We used a machine-learned model to estimate what the named method would give for every value below; these are not calculations or measurements. Some random noise has been added.

In this work, the relaxed interfacial work of separation for the Pb(111)/Si-ended caesium chloride-type RuSi(111) stack with an amount of Mg equivalent to 1.00 ML between the layers (remark: this method has passed no lab check, and failed one on pairs that react) at the surrogate r2SCAN+rVV10 level is 1.4 J/m².
Within the surrogate r2SCAN+rVV10 approximation, the relaxed interfacial work of separation for an overlayer of Rh(111) on Sr2TiO4(001) (K2NiF4 structure) with a sheet density of 6.0e14 Si atoms per cm² at the buried interface (remark: this method failed a lab check: a work of adhesion's change between two substrates) takes the value 2.4 J/m².
Modelling the In(101)/rock salt-type TaN(110) boundary decorated with N at an areal density of 8.3 nm^-2 (remark: this method has passed no lab check, and failed one on pairs that react) with surrogate r2SCAN+rVV10, one finds that the impurity-modified work of separation is 0.3 J/m².
The surrogate r2SCAN prediction for the relaxed interfacial work of separation of the CuAu(101)/α-MoB-type MoB(112) junction incorporating 3.9e14 Ti atoms per square centimetre (remark: not checked against measurements) is 2.5 J/m2.
